- Ag4SnPd3 (space group Cmcm), (001) surface: ML-r²SCAN electron work function 4.5 eV
- La6Bi2Sb3S (space group C2/m), (010) surface: ML-r²SCAN+rVV10 electron work function 3.5 eV
- SrAg5 (space group P6/mmm), (11-21) surface: ML-r²SCAN electron work function 3.5 eV
- Mg₂As(210) slab (space group Pnma, no. 62): ML-r²SCAN electron work function 3.6 eV